Machine-learning estimates, not calculations

## Pmmn CuTe(001)/Fd-3m C(100) interface
ML-estimated r2SCAN+rVV10 results
remark: this method failed a lab check: work of separation
work of separation: 0.54 J/m²

## Zr(0001) on TaN(10−11) (ε-TaN structure)
ML-estimated r2SCAN+rVV10 results
remark: this method has passed no lab check, and failed one on pairs that react
work of separation: 4.38 J/m²

## I4/mmm SrGa4(112)/F-43m TiPtGe(100) interface
ML-estimated r2SCAN+rVV10 results
remark: this method failed a lab check: work of separation
work of separation: 2.33 J/m²

## Pm-3m HfIr3(111)/Pm-3m VIr3(111) interface
ML-estimated r2SCAN+rVV10 results
work of separation: 6.45 J/m²

## P63/mmc Ti2GaN(0001)/Cmcm BaPdS2(010) interface
ML-estimated r2SCAN+rVV10 results
remark: this method failed a lab check: work of separation
work of separation: 3.15 J/m²

## Fm-3m Ac(100)/R32 Ni3Se2(11-20) interface
ML-estimated r2SCAN+rVV10 results
work of separation: 3.01 J/m²

## Fm-3m Rh(110)/Pnma Ca2GeO4(010) interface
ML-estimated r2SCAN+rVV10 results
remark: this method failed a lab check: work of separation
work of separation: 1.29 J/m²

## CoAl(110) on a M′-fergusonite-structured YTaO4(−111) substrate
ML-estimated r2SCAN+rVV10 results
remark: this method failed a lab check: a work of adhesion's change between two substrates
work of separation: 0.85 J/m²

## Pnma IrGe(001)/R-3m CdCN2(11-20) interface
ML-estimated r2SCAN+rVV10 results
remark: this method failed a lab check: work of separation
work of separation: 1.14 J/m²

## P6/mmm VB2(10-11) on Pm-3m LaCd(100)
ML-estimated r2SCAN+rVV10 results
work of separation: 2.87 J/m²

## R-3m HgIn(01-12) on P3121 BeF2(10-10)
ML-estimated r2SCAN+rVV10 results
remark: this method failed a lab check: work of separation
work of separation: 0.45 J/m²

## F-43m ScPtSb(110)/P-4m2 Si3Ge(112) [diamond structure (110)] interface
ML-estimated r2SCAN+rVV10 results
work of separation: 2.04 J/m²